Learned estimates of DFT results for known or invented materials (not calculations).

Calculations on trigonal LaMg5As4 in P-3m1, trigonal with ML-r²SCAN yield a rigidity modulus of 29.3 GPa. Calculations on orthorhombic Ni2InSn2 in Pmmn, orthorhombic with ML-r²SCAN yield a formation energy of -0.17 eV/atom. With ML-r²SCAN+rVV10 with HSE06 band edges, we obtain for Ga2AsP(001) [zincblende (100)] with a BiPO4(10-10) overlayer a ΔEv (film relative to the substrate) of -3.24 eV. Calculations on the (101) surface of SrCdO2 in Pnma (from the bulk band edges) with ML-r²SCAN yield an ionization potential (IP) of 4.15 eV. With ML-r²SCAN, we obtain for the (101) surface of MgTi2Ir3 in P4/mmm an electron work function of 4.06 eV. With ML-r²SCAN+rVV10, we obtain for monolayer MoSi2N4 on Pt3Sn(111) an energy per unit area to separate the interface into unrelaxed slabs of 0.47 J/m^2. With ML-r²SCAN, we obtain for monoclinic ZnTeO4 in P21/c, monoclinic (temperature: 300) a r2SCAN-BTE orientationally averaged lattice thermal conductivity at room temperature in the isotopically pure limit of 10.4 W m-1 K-1. Calculations on the junction between β-Al1.25In0.5Ga0.25O3 and β-Al0.25In0.25Ga1.5O3, strained to β-Al0.75Ga1.25O3 (−201) with an ML model of a dielectric-dependent hybrid with spin–orbit coupling (remark: this method failed a lab check) yield a ΔEv (first layer relative to the second layer) of 0.00 eV.